ML estimates for known or invented materials (not simulated directly)

ML-r²SCAN predicts that ScHfPdCu [#164] has a predicted E_g of 0.00 eV.